Estimates for ideal, clean interfaces

Task: estimate the ML-predicted r2SCAN+rVV10 result for the hexagonal YCu<sub>5</sub>(10-10)/wurtz-stannite Cu<sub>2</sub>MgSiSe<sub>4</sub>(010) interface (remark: this method failed a lab check: work of separation).
Answer: separation work 1.34 J/m2

Task: estimate the ML-predicted r2SCAN+rVV10 result for the cubic Co<sub>2</sub>MnSi(110)/monoclinic Ba<sub>2</sub>ZnO<sub>3</sub>(001) interface (remark: this method failed a lab check: work of separation).
Answer: separation work 1.13 J/m2

Q: What does ML-predicted r2SCAN+rVV10 give for Pm-3m SrMg(110) on Fd-3m Y2Ti2O7(110) (remark: this method failed a lab check: work of separation)?
A: The separation work is 1.24 J/m2.

Task: estimate the ML-predicted r2SCAN+rVV10 result for the CsCl-type VTc(110)/α-W(110) interface.
Answer: separation work 5.87 J/m2

Task: estimate the ML-predicted r2SCAN+rVV10 result for the face-centered cubic gold(110)/monoclinic Ni<sub>3</sub>Sn<sub>4</sub>(001) interface.
Answer: separation work 2.25 J/m2

Q: What does ML-predicted r2SCAN+rVV10 give for the rhombohedral Bi<sub>2</sub>Te<sub>2</sub>S(0001)/cubic zinc telluride (111)B interface?
A: The separation work is 0.28 J/m2.

Task: estimate the ML-predicted r2SCAN+rVV10 result for P63/mmc Ti3Al(10-10) on Cmcm VB(010).
Answer: separation work 5.09 J/m2

Q: What does ML-predicted r2SCAN+rVV10 give for the orthorhombic calcium stannate (010)/cubic silver chloride (100) interface?
A: The separation work is 1.23 J/m2.

Task: estimate the ML-predicted r2SCAN+rVV10 result for I41/amd Sn(110) on Pm-3m HoHg(110).
Answer: separation work 1.84 J/m2

Q: What does ML-predicted r2SCAN+rVV10 give for the face-centered cubic palladium(111)/B2 TbZn(100) interface?
A: The separation work is 4.38 J/m2.

Q: What does ML-predicted r2SCAN+rVV10 give for the hexagonal close-packed lutetium(0001)/fcc copper(111) interface?
A: The separation work is 3.51 J/m2.

Q: What does ML-predicted r2SCAN+rVV10 give for the ε-ZnO<sub>2</sub>H<sub>2</sub>(001)/cubic zirconia(110) interface?
A: The separation work is 1.71 J/m2.